- VNaO3 (Cmcm, No. 63): ML-r²SCAN shifted to the HSE06 gap estimated onset above band gap 0.146 eV
- Au2Cu3Y (R3m, No. 160): ML-r2SCAN meta-GGA mean interband ε2 from 800 to 2500 nm 41.8
- NiZn(SeO4)2 (P21/c), at 300 K: ML-r2SCAN meta-GGA median free path (heat carriers) 18.2 nm
- IrZrCa2O6 (I4/m, No. 87): ML-r2SCAN meta-GGA mean interband ε2 from 800 to 2500 nm 0.3
- BiAu4Ni3 (I4/mmm, No. 139): ML-r2SCAN meta-GGA absorption of a small sphere in water (400 to 700 nm) 15.3 μm²/μm³
- Y3BO6 (R-3, No. 148), yttrium-site vacancy (V_Y): ML-r²SCAN with HSE06 band edges (remark: further charges may be stable) transition level below conduction band (+1/0) 5.22 eV
- IrSc3 (Pnma, No. 62): ML-r2SCAN meta-GGA density 6.38 g/cm³
- SnV2Mg (P4/mmm, No. 123): ML-r2SCAN meta-GGA interband ε2 (3 eV) 18.7
- Fr3H2Br (P-3m1): ML-r²SCAN + SOC valence spin splitting 0.00 meV
- AlCrNb (Amm2, No. 38): ML-r2SCAN meta-GGA least unscreened plasma energy over polarisations 1.34 eV
- In10H12Cl2CuN4O2 (P-1, No. 2): ML-r²SCAN+rVV10 shifted to the HSE06 gap refractive index at 589 nm 2.59
- La3AsTe3 (P21/m): ML-r²SCAN+rVV10 estimated gap slope with log volume 2.92 eV
- GaCdSbSe (R3m, No. 160), indium atom occupying a cadmium lattice site (In_Cd): ML-r²SCAN+rVV10 with HSE06 band edges (remark: further charges may be stable) transition level below conduction band (+1/0) 0.00 eV
- LiInS2O8 (C2/m, No. 12): ML-r²SCAN + SOC r2SCAN gap with the coupling 4.47 eV
- Ca2BaAs2(0001) slab (P-3m1, No. 164), from the bulk band edges: ML-r²SCAN+rVV10 electron affinity 1.43 eV
- PdZnCsF5 (Imma, No. 74): ML-r²SCAN+U vibrational free energy (50 K) 41.2 meV/atom
- Ca2AlSiAs (P21/m): ML-r2SCAN meta-GGA distance to the next valence band 0.313 eV
- Hf3Pt2Pd3 (Immm, No. 71): ML-r2SCAN meta-GGA daylight through a 10 nm film 27.9 %
- ZnNa2Te2 (P-421c, No. 114): ML-r²SCAN+rVV10 shifted to the HSE06 gap refractive index at 589 nm (along c) 2.70
- Pd2Ga10La (Fmmm): ML-r2SCAN meta-GGA cohesive energy with spin-orbit coupling 3.40 eV/atom
- ordered In0.5Ga0.5F3 (R-3, No. 148): ML-r2SCAN meta-GGA hole mass (along c) 5.7 m_e
- GdFeO4C (Pbcm, No. 57): ML-r²SCAN+U largest atomic moment 7.0 μB
- Ca4CuSb2 (R-3m): ML-r²SCAN+rVV10 states at Fermi level 0.407 per eV per atom
- LaTe5Al2 (Immm, No. 71): ML-r2SCAN meta-GGA volume 33.2 Å³/atom
- TaLiRb2O4 (Cmc21, No. 36), calculated at 300 K: ML-r2SCAN meta-GGA four phonon percent of heat carrying phonons scattering 22.1
- Co5AlTa6 (Immm, No. 71): ML-r2SCAN meta-GGA lowest plasmon 20.1 eV
- ZnCdSiGeBi4 (C2221, No. 20): ML-r2SCAN meta-GGA highest phonon frequency 328 cm-1
- TbH2Br (R-3m, No. 166), calculated at 300 K: ML-r²SCAN+rVV10 isochoric heat capacity 1.61 MJ/(m³ K)
- PtRhScW (I-4m2, No. 119): ML-r2SCAN meta-GGA reflectance (650 nm) 55.3 %
- SrWP2O8 (P-1, No. 2): ML-r²SCAN+U shifted to the HSE06 gap estimated onset above band gap 0.657 eV
- TiRhMg2 (Cmcm, No. 63): ML-r2SCAN meta-GGA interband ε2 (2 eV) 20.4
- ordered In1.5Al0.5O3 (Ia-3, No. 206), native oxygen interstitial (O_i), under the most favorable growth conditions for the defect: ML-r²SCAN with HSE06 band edges (remark: further charges may be stable) formation energy with Fermi level at valence band top (charge +1) 1.83 eV